Surrogate-model predictions

bixbyite scandium(III) oxide, migration of the Be interstitial, q = +2 by ML-estimated r²SCAN => migration barrier 1.66 eV
rutile titania, vacancy-assisted diffusion of substitutional P on Ti sites, q = -3 by estimated HSE06 => migration barrier 2 eV
wurtzite beryllia, migration of the Mo interstitial, q = +3 by surrogate r²SCAN => migration barrier 2.17 eV
α-quartz germanium oxide, migration of the N interstitial, q = 0 by ML-r²SCAN => migration barrier 1.37 eV
zinc-blende gallium(III) arsenide, migration of the Cu interstitial, q = +2 by surrogate r²SCAN => migration barrier 0.4 eV
garnet Y3Al5O12, migration of the Be interstitial, q = +2 by ML-estimated r²SCAN => migration barrier 0.89 eV
WSe2 (P63/mmc), Pd migration by the interstitial mechanism, bulk 2H, charge 0 by surrogate r²SCAN => migration barrier 1.02 eV
tetragonal zirconium oxide, migration of the Ni interstitial, q = +1 by surrogate HSE06 => migration barrier 1.6 eV
YF3 (Pnma), W migration by the interstitial mechanism, orthorhombic, charge 0 by ML-estimated r²SCAN => migration barrier 1.2 eV
CaF2 (Fm-3m), Sb migration by the vacancy mechanism, fluorite-type, on Ca's site, paired with a vacancy of Ca, charge +1 by surrogate HSE06 => migration barrier 2.66 eV
wurtzite aluminum nitride, vacancy-assisted diffusion of substitutional As on N sites, q = +3 by surrogate r²SCAN => migration barrier 3.28 eV
zinc-blende ZnTe, migration of the Pt interstitial, q = +2 by ML-predicted r²SCAN => migration barrier 0.94 eV
GaSb (F-43m), Ar migration by the interstitial mechanism, zinc-blende, charge 0 by surrogate r²SCAN => migration barrier 0.97 eV
zinc-blende indium(III) phosphide, migration of the Sr interstitial, q = +2 by ML-estimated r²SCAN => migration barrier 1.33 eV
β-gallia, migration of the Lu interstitial, q = +3 by ML-predicted r²SCAN => migration barrier 1.29 eV
Si3N4 (P63/m), Sr migration by the interstitial mechanism, β-phase, charge +2 by surrogate r²SCAN => migration barrier 0.23 eV
wurtzite gallium(III) nitride, vacancy-assisted diffusion of substitutional Mn on Ga sites, q = -2 by surrogate HSE06 => migration barrier 2.48 eV
fluorite-type nickel disilicide, vacancy-assisted diffusion of substitutional Sn on Si sites by ML-r²SCAN => migration barrier 1.88 eV
rhombohedral yttrium oxyfluoride, migration of the Fe interstitial, q = 0 by surrogate HSE06 => migration barrier 1.65 eV
zinc-blende cadmium telluride, migration of the La interstitial, q = +3 by ML-predicted r²SCAN => migration barrier 1.08 eV
BN (P63/mmc), Cd migration by the interstitial mechanism, hexagonal, charge 0 by estimated r²SCAN => migration barrier 0.08 eV
fcc metallic rhodium, migration of the He interstitial by ML-estimated r²SCAN => migration barrier 0.4 eV
tetragonal stannous oxide, migration of the Si interstitial, q = +2 by ML-HSE06 => migration barrier 1.07 eV
MgO (Fm-3m), C migration by the interstitial mechanism, rock-salt, charge -2 by ML-r²SCAN => migration barrier 2.17 eV
bulk 2H-tungsten disulphide, migration of the Ga interstitial, q = +1 by ML-estimated r²SCAN => migration barrier 1.38 eV
rhombohedral lanthanum aluminum oxide, migration of the S interstitial, q = 0 by estimated HSE06 => migration barrier 1.29 eV
NiSi (Pnma), F migration by the interstitial mechanism, orthorhombic by ML-r²SCAN => migration barrier 0.55 eV
C (Fd-3m), Sb migration by the interstitial mechanism, diamond-cubic, charge +1 by ML-r²SCAN => migration barrier 5.68 eV
TaC (Fm-3m), Pt migration by the vacancy mechanism, rock-salt, on C's site, paired with a vacancy of C by ML-r²SCAN => migration barrier 3.92 eV
In2O3 (Ia-3), Ni migration by the interstitial mechanism, bixbyite, charge +1 by ML-predicted r²SCAN => migration barrier 0.66 eV
zinc-blende gallium(III) phosphide, migration of the Lu interstitial, q = +1 by surrogate r²SCAN => migration barrier 1.51 eV